{"compound": "C7H4N4O3Zn", "space_group": "No. 17", "method": "ML-r²SCAN", "E_f [eV atom⁻¹]": -0.27}
{"compound": "Mg2InPO6", "space_group": "No. 146", "method": "ML-r²SCAN+rVV10", "E_f [eV atom⁻¹]": -2.54}
{"compound": "In29Ni8Sb29P8", "space_group": "No. 108", "method": "ML-r²SCAN+rVV10", "E_f [eV atom⁻¹]": -0.15}
{"compound": "Y5CuBi4Sb4", "space_group": "No. 1", "method": "ML-r²SCAN+rVV10", "E_f [eV atom⁻¹]": -0.89}
{"compound": "Ag5Nb4O12", "space_group": "No. 14", "method": "ML-r²SCAN", "E_f [eV atom⁻¹]": -1.94}
{"compound": "Pd4Zn3Si", "space_group": "No. 229", "method": "ML-r²SCAN", "E_f [eV atom⁻¹]": -0.52}
{"compound": "Nb4Pd7Mo8Se8S16", "space_group": "No. 160", "method": "ML-r²SCAN", "E_f [eV atom⁻¹]": -0.82}
{"compound": "Co28In", "space_group": "No. 217", "method": "ML-r²SCAN", "E_f [eV atom⁻¹]": 0.06}